- In₀.₅₆₂₅Al₀.₄₃₇₅As₀.₀₆₂₅P₀.₉₃₇₅/HgₓMg₁₋ₓS (x = 0.625) heterostructure, (001) orientation, at the in-plane lattice constant of InP: ML-HSE06 + SOC (remark: this method failed a lab check) electron barrier from the first layer into the second -0.97 eV
- crystalline TaNbC₂ electrode on a-Al₂O₃: ML-DFT-r2SCAN (remark: a learned potential made the glass; this method failed a lab check) effective work function 3.92 eV
- pyrochlore La₂Zr₂O₇ (110) on a hexagonal YCuO₂ (101̄0) substrate: ML-r2SCAN+rVV10 with HSE06 band edges valence offset (film less substrate) -1.52 eV
- ZrFeSbO₆ (P4₂nm, no. 102): ML-r2SCAN+U (remark: without LO-TO splitting) top optical phonon 784 cm⁻¹
- ZnTaO3F (P-1), Co on Zn's site: ML-r2SCAN with HSE06 band edges (remark: further charges may be stable) transition level above valence band (+1/0) 2.09 eV
- Be6Po3Te2S (I-42d), Po on Be's site: ML-r2SCAN with HSE06 band edges (remark: further charges may be stable) transition level above valence band (0/-1) 1.46 eV
- VPt₃ deposited on β-Ga₂O₃ (001): ML-r2SCAN with HSE06 band edges (remark: this method failed a lab check) electron barrier 0.49 eV
- CdTb₂S₄ (Pnma, no. 62): ML-DFT-r2SCAN energy of formation -1.94 eV per atom
- Ho2ZrN3 (P-3m1), Ho and Zr on each other's sites, charge: 0: ML-DFT-r2SCAN energy to exchange two nearby atoms -0.09 eV
- GaYSrO₄ (I4mm, no. 107): ML-BEEF-vdW estimated band gap 3.34 eV
- RhSn₂ deposited on InAlP₂ (001): ML-r2SCAN with HSE06 band edges (remark: this method failed a lab check) electron barrier 1.21 eV
- monoclinic LuNbO₄ (110) on a rock-salt LiF (100) substrate: ML-r2SCAN+rVV10 (remark: this method failed a lab check) work of separation 0.80 J/m²
- YLiSiO₄ (Pbcm, no. 57): ML-r2SCAN+U shear modulus 59 GPa
- melt-quenched amorphous In₀.₄₄Al₀.₃₆Y₀.₂O₁.₅: ML-r2SCAN+rVV10 (remark: a learned potential made the glass) Young's modulus 116 GPa
- SnTl₄S₄ (Cc, no. 9): ML-r2SCAN+rVV10 hole mass 1.44 m_e
- Nb₂O₅ (C2/m, no. 12), (201̄) slab: an ML model of the study of adsorption in HSE06 (starting from r2SCAN's structures) adsorption energy of OH by HSE06 2.01 eV